Approximate values from a learned model for real and hypothetical materials (not first-principles results).

With ML-r2SCAN meta-GGA, we obtain for MnSiIrPd5 (P1) (remark: probably metallic, and in good metals electrons carry most of the heat) a minimum lattice thermal conductivity of 0.84 W/(m K).